Estimated by a model fitted to DFT

formula, symmetry, system, method, remark, result
baddeleyite-type HfO2, -, phosphorus substitutional on oxygen complexed with an iron substitutional on hafnium, estimated HSE06 hybrid DFT, shallow levels aren't counted, transition level below conduction band (+3/+1) 3.25 eV
4H-SiC, -, silicon self-interstitial complexed with an iodine substitutional on silicon, estimated HSE06 hybrid DFT, shallow levels aren't counted, transition level above valence band (+3/+2) 0.74 eV
monoclinic ZrO2, P21/c, I on O's site next to interstitial O, ML-HSE06 hybrid DFT, shallow levels aren't counted, transition level above valence band (+5/+3) 0.47 eV